Machine-learning estimates, not calculations

Pm3̄m Ca₃SnO(110) with a P6₃/mmc Ti(101̄0) overlayer was studied in estimated r2SCAN+rVV10 (remark: this method failed a lab check: work of separation), where its work of separation equals 1.67 J/m2. Fm3̄m InTe(110) with a P6/mmm ScB₂(0001) overlayer was studied in estimated r2SCAN+rVV10, where its work of separation equals 2.34 J/m2. Pnma LaAsTe(001) with a Pm3̄m YPt₃(100) overlayer was studied in estimated r2SCAN+rVV10 (remark: this method failed a lab check: work of separation), where its work of separation equals 2.48 J/m2. Im3̄m W(110) with a P6̄m2 NbN(101̄0) overlayer was studied in estimated r2SCAN+rVV10, where its work of separation equals 3.73 J/m2. P6₃/mcm Hf₅Al₃N(0001) with a P3̄m1 PdTe₂(0001) overlayer was studied in estimated r2SCAN+rVV10, where its work of separation equals 2.37 J/m2. Within estimated r2SCAN+rVV10, Fm-3m Pt(110) on Pnma SrZrO3(010) (remark: this method failed a lab check: work of separation) is found to have a work of separation of 2.11 J/m2. Within estimated r2SCAN+rVV10, Fddd Sc₂S₃(001) with a Pnnm CrB₄(101) overlayer (remark: this method failed a lab check: work of separation) is found to have a work of separation of 1.25 J/m2. Pm3̄m MgAu(100) with an I4₁md NbP(101) overlayer was studied in estimated r2SCAN+rVV10, where its work of separation equals 2.42 J/m2. Within estimated r2SCAN+rVV10, Cmcm CsCuO(110) with a Cmcm TiSi₂(010) overlayer (remark: this method failed a lab check: work of separation) is found to have a work of separation of 0.52 J/m2. Within estimated r2SCAN+rVV10, P-6m2 NbN(10-12) on R-3c InF3(01-12) (remark: this method failed a lab check: work of separation) is found to have a work of separation of 2.67 J/m2. Within estimated r2SCAN+rVV10, Pnma Sr₂Sn(100) with a P2₁/m HfS₃(001) overlayer is found to have a work of separation of 1.06 J/m2. Cmcm CaTi₂O₄(010) with a P6₃/mmc Mo₂GaC(0001) overlayer was studied in estimated r2SCAN+rVV10, where its work of separation equals 3.72 J/m2. Within estimated r2SCAN+rVV10, P4̄m2 CdZnTe₂(112) [zincblende (110)] with an I4/mcm SrS₂(001) overlayer is found to have a work of separation of 0.6 J/m2. P63/mmc NiSb(10-11) on R-3m As(0001) was studied in estimated r2SCAN+rVV10, where its work of separation equals 1.19 J/m2. Within estimated r2SCAN+rVV10, P6₃/mmc Ta₃AlC₂(0001) with a Pnma NiSi(011) overlayer is found to have a work of separation of 4.76 J/m2. Within estimated r2SCAN+rVV10, Fm3̄m Na₂S(111) with a Pa3̄ PdSb₂(111) overlayer (remark: this method failed a lab check: work of separation) is found to have a work of separation of 1.13 J/m2. Within estimated r2SCAN+rVV10, P6̄2m SrAs(101̄0) with a P6₃/mmc Sr(101̄1) overlayer (remark: this method failed a lab check: work of separation) is found to have a work of separation of 1.15 J/m2. P63/mmc NbSe2(0001) on Immm CsS(011) was studied in estimated r2SCAN+rVV10 (remark: this method failed a lab check: work of separation), where its work of separation equals 0.36 J/m2. Within estimated r2SCAN+rVV10, P3₁21 AlPO₄(0001) with a Fm3̄m Ir(111) overlayer (remark: this method failed a lab check: work of separation) is found to have a work of separation of 1.43 J/m2. P4/nmm PbClF(001) with a Fm3̄m AgBr(100) overlayer was studied in estimated r2SCAN+rVV10, where its work of separation equals 0.56 J/m2. P63/mcm Y5Ge3(10-10) on Fm-3m BaF2(110) was studied in estimated r2SCAN+rVV10 (remark: this method failed a lab check: work of separation), where its work of separation equals 1.12 J/m2. Within estimated r2SCAN+rVV10, Sc(0001) on RuB2(110) (ruthenium diboride structure) (remark: this method has passed no lab check, and failed one on pairs that react) is found to have a work of separation of 4.77 J/m2. P6₃/mmc Ta₂AlC(0001) with a P6₃/mmc Os(0001) overlayer was studied in estimated r2SCAN+rVV10, where its work of separation equals 6.22 J/m2. Within estimated r2SCAN+rVV10, P213 CoSi(110) on I-42m Cu2CdSiTe4(110) (remark: this method failed a lab check: work of separation) is found to have a work of separation of 1.42 J/m2. F4̄3m ZnSe(110) with a F4̄3m GaP(110) overlayer was studied in estimated r2SCAN+rVV10, where its work of separation equals 1.54 J/m2. Fd3̄m Ca₂Ta₂O₇(100) with a Cmc2₁ Ca₃Ti₂O₇(100) overlayer was studied in estimated r2SCAN+rVV10, where its work of separation equals 1.37 J/m2. R-3m KSmS2(10-14) on P4/nmm SnO(001) was studied in estimated r2SCAN+rVV10, where its work of separation equals 0.3 J/m2. Immm V3B4(112) on P63/mmc AuSn(10-11) was studied in estimated r2SCAN+rVV10, where its work of separation equals 2.29 J/m2. I4/mcm Fe₂B(211) with a Fm3̄m ZrN(100) overlayer was studied in estimated r2SCAN+rVV10, where its work of separation equals 2.84 J/m2. Within estimated r2SCAN+rVV10, Fd3̄m HfMo₂(110) with a P4/mmm FeNi(101) overlayer is found to have a work of separation of 4.2 J/m2. Pm-3m CoAl(110) on Ia-3 Pr2O3(110) was studied in estimated r2SCAN+rVV10 (remark: this method failed a lab check: work of separation), where its work of separation equals 1.59 J/m2. Pnma Ir₂Si(001) with a Fm3̄m Co(110) overlayer was studied in estimated r2SCAN+rVV10, where its work of separation equals 3.76 J/m2.